Machine-learning estimates, not calculations

Task: estimate the estimated r²SCAN+rVV10 result for Fd-3m NdPt2(100) on P63/mcm Ti5Si3(10-10).
Answer: ideal work of separation 3.85 J m⁻²

Task: estimate the estimated r²SCAN+rVV10 result for the TaB(111)–CuZn(110) interface (remark: this method has passed no lab check, and failed one on pairs that react).
Answer: ideal work of separation 3.3 J m⁻²

Task: estimate the estimated r²SCAN+rVV10 result for hexagonal CdS(10-10) on top of PrOCl(001).
Answer: ideal work of separation 0.36 J m⁻²

Q: What does estimated r²SCAN+rVV10 give for Cd(0001) on top of KYS2(0001) (remark: this method failed a lab check: work of separation)?
A: The ideal work of separation is 0.27 J m⁻².

Task: estimate the estimated r²SCAN+rVV10 result for VB2(10-11) on top of BiOBr(001) (remark: this method failed a lab check: work of separation).
Answer: ideal work of separation 0.37 J m⁻²

Task: estimate the estimated r²SCAN+rVV10 result for Pm-3m HfIr3(110) on R-3c AlF3(10-14) (remark: this method failed a lab check: work of separation).
Answer: ideal work of separation 1.09 J m⁻²

Q: What does estimated r²SCAN+rVV10 give for HoRh(110) on top of Cu3Sn(100)?
A: The ideal work of separation is 2.62 J m⁻².

Task: estimate the estimated r²SCAN+rVV10 result for TaB2(0001) on top of Hf2Si(211).
Answer: ideal work of separation 4.84 J m⁻²

Task: estimate the estimated r²SCAN+rVV10 result for WS2(0001) on top of Bi2Te2S(0001).
Answer: ideal work of separation 0.26 J m⁻²

Task: estimate the estimated r²SCAN+rVV10 result for I4/mmm SrGa4(103) on Pnma IrGe(011).
Answer: ideal work of separation 2.1 J m⁻²

Q: What does estimated r²SCAN+rVV10 give for LaZn(110) on top of Dy(0001)?
A: The ideal work of separation is 2.02 J m⁻².

Task: estimate the estimated r²SCAN+rVV10 result for Ni3S2(10-11) on top of Mo2B(211).
Answer: ideal work of separation 3.05 J m⁻²

Q: What does estimated r²SCAN+rVV10 give for Ni3Sn4(100) on top of SrRuO3(010)?
A: The ideal work of separation is 2.61 J m⁻².

Q: What does estimated r²SCAN+rVV10 give for WC(11-20) on top of TiSi(110)?
A: The ideal work of separation is 3.87 J m⁻².

Task: estimate the estimated r²SCAN+rVV10 result for R-3m Bi2Se3(0001) on R-3m RbLaO2(0001).
Answer: ideal work of separation 0.33 J m⁻²

Task: estimate the estimated r²SCAN+rVV10 result for P42/mmc PtS(001) on F-43m BAs(100).
Answer: ideal work of separation 1.38 J m⁻²

Q: What does estimated r²SCAN+rVV10 give for I4/mmm Hf3Te2(001) on I41/amd SrCu2O2(100) (remark: this method failed a lab check: work of separation)?
A: The ideal work of separation is 0.56 J m⁻².

Q: What does estimated r²SCAN+rVV10 give for I-42m Cu2CdGeTe4(001) on Pnnm OsSb2(010)?
A: The ideal work of separation is 0.68 J m⁻².

Task: estimate the estimated r²SCAN+rVV10 result for Li(110) on top of Ca4As2O(101) (remark: this method failed a lab check: work of separation).
Answer: ideal work of separation 0.91 J m⁻²

Task: estimate the estimated r²SCAN+rVV10 result for CoSi(110) on top of RbH(110) (remark: this method failed a lab check: work of separation).
Answer: ideal work of separation 1.01 J m⁻²

Task: estimate the estimated r²SCAN+rVV10 result for ZrRu(111) on top of YGa2(0001).
Answer: ideal work of separation 3.69 J m⁻²

Q: What does estimated r²SCAN+rVV10 give for Pnma PbBr2(001) on R-3m Bi2Se3(0001)?
A: The ideal work of separation is 0.19 J m⁻².

Task: estimate the estimated r²SCAN+rVV10 result for CoPt(001) on top of SrO(100) (remark: this method failed a lab check: work of separation).
Answer: ideal work of separation 0.81 J m⁻²

Task: estimate the estimated r²SCAN+rVV10 result for Pd(111) on top of MoSi2(110).
Answer: ideal work of separation 4.25 J m⁻²